Machine-learned estimates follow: all values approximate what the named method would give, and none is a calculation or measurement. Some random noise has been added.

System: the Ti_{i}-W_{i} associate in Si; functional: surrogate HSE06 hybrid DFT; E_bind (neutral pair from neutral constituents, positive means attraction): about 1.03 eV.
The surrogate r2SCAN+rVV10 result for the relaxed work of separation (cost per unit area of detaching the film, with the impurity on the more favourable face) of an overlayer of Au(111) on Nb2O5(111) (B-type pentoxide structure) with Cl at 0.93 monolayer coverage at the buried interface (remark: this method failed a lab check: a work of adhesion's change between two substrates) is about 0.37 J m-2.
For Sb(0001) on TaSi2(10-11) (C40 structure) with B at a coverage of 1/3 ML where the two meet (remark: not checked against measurements), the surrogate r2SCAN meta-GGA work of separation is about 0.63 J m-2.
Here the binding energy of the complex (neutral defects, positive means attraction) for a defect pair of the Pt interstitial and substitutional Ga on the Si site in 4H-carborundum (P6_3mc, hexagonal) is given by surrogate HSE06 hybrid DFT as 3.04 eV.
The surrogate r2SCAN meta-GGA functional places the work of separation after relaxation for the AgMg(110)/MoB(112) (α-MoB structure) stack with H at an areal density of 5.2 nm^-2 between the layers (remark: not checked against measurements) at 1.79 J m-2.
The binding energy E_b (neutral defects, energy released on pairing) for substitutional sulfur on the oxygen site neighboring substitutional palladium on the tin site in cassiterite (tin(IV) oxide), according to surrogate HSE06 hybrid DFT, is about 1.16 eV.
The predicted binding energy Eb (neutral defects, energy released on pairing) for interstitial Cr next to interstitial Hf in zinc-blende SiGe (F-43m, an ordered alloy), using surrogate HSE06 hybrid DFT, is about 0.8 eV.
This section concerns C on N's site next to Na on Si's site in beta-Si3N4 (P63/m), whose binding energy (positive if they attract) (between neutral defects) in surrogate HSE06 hybrid DFT is about 2.0 eV.
The predicted binding energy Eb (neutral defects, isolated defects minus complex) for O-site Sb adjacent to an interstitial C atom in alpha-quartz O₂Si, using surrogate HSE06 hybrid DFT, is about 2.5 eV.
Our surrogate r2SCAN meta-GGA estimate of the interface segregation energy (lowest-energy interface site minus semiconductor bulk site) for a substitutional Zn atom located at the Si(111)/IrGe (MnP type) boundary (remark: an idealized interface) is -1.0 eV.
Property: interface segregation energy (lowest-energy interface site minus semiconductor bulk site); system: one Co atom in an interstitial position in the interfacial region of Hf5Ge3/Ge(111) (remark: an idealized interface); surrogate r2SCAN meta-GGA value: -2.3 eV.
With the surrogate HSE06 hybrid DFT functional, the pair binding energy (energy released on pairing) for neutral pair from neutral constituents for a vacancy–Fe defect pair (V_Zr–Fe_Si) in tetragonal ZrSiO4 (I41/amd) works out to 2.6 eV.
